Rough figures, taken from calculations and perturbed at random.

Result for the (P_Si + V_N) complex in β-trisilicon tetranitride (P6₃/m) (remark: P_Si–v_N can rearrange into a lower defect), approximate PBE0 level, E(0/2+) - E_VBM: 2.03 eV.
The unrelaxed interfacial cleavage energy that approximate r²SCAN+rVV10 assigns to 1L Sb₂Te₃/Os (10-10) (remark: the sheet didn't stay whole) is 3.66 J/m².
For a Σ3(111) grain boundary in W with substitutional S at the tight site (2-fold supercell), we find the approximate r²SCAN (Ansatz, on a learned potential's structure, mesh ang: 24) segregation energy normalized by the number of defects to be about -2.34 eV.
With exchange and correlation described by approximate r2SCAN, the energy barrier for three-dimensional migration for V_Mg-mediated Sc_Mg diffusion in rock-salt magnesia (Fm-3m, 1- charge state) is 2.79 eV.
If approximate HSE06 is used for the (V_Ga + V_N) complex in wurtzite gallium(III) nitride (P6₃mc), the resulting E_CBM - E(1−/0) is 0.97 eV.
The entry for the (S_N + V_Al) complex in wurtzite aluminium nitride (P6₃mc) (remark: S_N–v_Al can rearrange into a lower defect) records the approximate r2SCAN minimum computed energy of the pair at 3.08 Å relative to the pair at its shortest separation (total charge -2) as about 1.64 eV.
[approximate r²SCAN+rVV10 with HSE06 band edges] The conduction-band edge of SnSe₂ above that of HfNBr for SnSe2 on HfNBr is about -1.45 eV.
When F as an interstitial at the interface of Si0.5Ge0.5 on Si(111) (1.95×10¹⁴ per cm²) (remark: the alloy is an ordered stand-in) is treated with approximate HSE06, the interfacial segregation energy relative to bulk Si₀.₅Ge₀.₅ is about 0.00 eV.
The energy of segregation from the germanium interior to the interface obtained with approximate HSE06 for O as an interstitial at the interface of GaAs on Ge(001) (1.55×10¹⁴ per cm²) (remark: a nearly equal site gives another shift) is about -0.16 eV.
